- film of HoTl (110) [Pm3̄m] on FePt (001) [P4/mmm]: ML-r2SCAN+rVV10 contact potential across the interface -1.16 eV
- Pm-3m MgAu(110) on Pm-3m BaNbO3(110): ML-r2SCAN+rVV10 contact potential across the interface 1.12 eV
- film of Mo₅Si₃ (100) [I4/mcm] on Ni₂Si (001) [Pnma]: ML-r2SCAN+rVV10 contact potential across the interface -0.55 eV
- film of SrTl (111) [Pm3̄m] on PdSi (011) [Pnma]: ML-r2SCAN+rVV10 contact potential across the interface -1.61 eV
- film of LuMg (100) [Pm3̄m] on Cu₂GeTe₃ (010) [Imm2]: ML-r2SCAN+rVV10 contact potential across the interface -1.47 eV
- film of HfTe₃ (001) [P2₁/m] on Nb₃Au (110) [Pm3̄n], coincidence cell 3: ML-r2SCAN+rVV10 contact potential across the interface 0.79 eV
- film of Re (101̄0) [P6₃/mmc] on ZrN (100) [Fm3̄m]: ML-r2SCAN+rVV10 contact potential across the interface 2.74 eV
- Cmcm ZrSi2(001) on Pm-3n Nb3Sn(111): ML-r2SCAN+rVV10 contact potential across the interface 0.72 eV
- film of VB (010) [Cmcm] on NbIr₃ (100) [Pm3̄m], coincidence cell 2: ML-r2SCAN+rVV10 contact potential across the interface -0.98 eV
- Pm-3m LuMg(100) on P-3m1 Sc2C(0001): ML-r2SCAN+rVV10 contact potential across the interface -0.88 eV
- Fm-3m PtIn2(111) on Pm-3m LaSn3(110): ML-r2SCAN+rVV10 contact potential across the interface 0.49 eV
- film of CoPt (001) [P4/mmm] on TaP (101) [I4₁md]: ML-r2SCAN+rVV10 contact potential across the interface 0.03 eV
- P63/mmc C(0001) on I4/mcm Pt3Ge(101): ML-r2SCAN+rVV10 contact potential across the interface -1.04 eV
- Pm-3m TmTl(111) on Pnnm PtGe2(110): ML-r2SCAN+rVV10 contact potential across the interface -1.34 eV
- film of W (100) [Im3̄m] on V (100) [Im3̄m], coincidence cell 2: ML-r2SCAN+rVV10 contact potential across the interface 0.53 eV
- film of Pd₃Te₂ (010) [Cmcm] on MoP (101̄1) [P6̄m2], coincidence cell 4: ML-r2SCAN+rVV10 contact potential across the interface 0.44 eV
- film of YH₂ (110) [Fm3̄m] on Mg (101̄0) [P6₃/mmc]: ML-r2SCAN+rVV10 contact potential across the interface -1.74 eV
- film of TaSi₂ (0001) [P6₄22] on NbIr (101) [P4/mmm], coincidence cell 4: ML-r2SCAN+rVV10 contact potential across the interface -0.11 eV
- film of ThRh₃ (100) [Pm3̄m] on YSi₂ (101̄0) [P6/mmm]: ML-r2SCAN+rVV10 contact potential across the interface 0.29 eV
- film of TaN (101̄0) [P6̄m2] on AuSn₄ (001) [Ccce]: ML-r2SCAN+rVV10 contact potential across the interface 1.16 eV
- film of Ta₂Se₃ (101̄) [P2₁/m] on AuSn₄ (001) [Ccce]: ML-r2SCAN+rVV10 contact potential across the interface 0.24 eV
- film of Na (110) [Im3̄m] on TaP (001) [I4₁md], coincidence cell 4: ML-r2SCAN+rVV10 contact potential across the interface -1.68 eV
- film of YSi₂ (001) [I4₁/amd] on Cu₂SnTe₃ (010) [Imm2]: ML-r2SCAN+rVV10 contact potential across the interface -0.02 eV
- film of TaS₂ (0001) [P6₃/mmc] on YIr₂ (111) [Fd3̄m]: ML-r2SCAN+rVV10 contact potential across the interface 2.73 eV